A machine-learned model estimated all of the following values to approximate the stated functional; they are not calculations or measurements. Some random noise has been added.

In this work, the interstitial trapping energy for a single Al interstitial added to a vacancy decorated with four N on adjacent substitutional sites in germanium (remark: all defects neutral) at the surrogate HSE06 level is 2.52 eV.
Method: surrogate HSE06; property: pair binding energy (positive = bound) for neutral pair from neutral constituents; structure: the Cu_Si–Ta_i center in zinc-blende Si0.5Ge0.5 (an ordered alloy); value: about 1.9 eV.
The value we adopt for the surrogate HSE06 pairing energy for neutral pair from neutral constituents (positive = bound) of a pair made of a nitrogen substitutional and a nickel substitutional in diamond cubic Si is 1.81 eV.
For the binding energy (> 0 is attractive) for neutral pair from neutral constituents of Ru on Ge's site next to interstitial Pt in zinc-blende SiGe (F-43m, an ordered alloy), surrogate HSE06 yields about 1.6 eV.
Estimated total vacancy-dopant binding energy for the GaAs2V complex in silicon (Si) (remark: all defects neutral) (surrogate HSE06): 4.9 eV.
[surrogate HSE06] The E_b (neutral pair from neutral constituents, isolated defects minus complex) for a F–C defect pair (F_i–C_i) in zinc-blende Si0.5Ge0.5 (No. 216, compositionally ordered alloy) is 1.2 eV.
Density functional theory with surrogate HSE06 puts the binding energy (positive if they attract) (between neutral defects) for a Ge_Si-Pd_Si pair in elemental silicon (Si) at 0.02 eV.
System: an Au_Si-Al_i pair in diamond cubic silicon; functional: surrogate HSE06; binding energy (positive if they attract) (between neutral defects): about 2.1 eV.
Within the surrogate HSE06 approximation, the association energy (neutral pair from neutral constituents, isolated defects minus complex) for a lithium–carbon defect pair (Li_{i}–C_{Ge}) in diamond-cubic germanium (Fd-3m) takes the value about 0.4 eV.
Surrogate HSE06 total association energy (energy released when the vacancy and all dopants come together, all species neutral) for a vacancy whose nearest neighbours include two In and one Sb in diamond cubic Si (Fd-3m): about 5.19 eV.
Within the surrogate HSE06 approximation, the pair binding energy (neutral defects, > 0 is attractive) for a substitutional tellurium impurity paired with a nickel interstitial (Te$_{\mathrm{Ge}}$–Ni$_{\mathrm{i}}$) in Ge takes the value 0.4 eV.
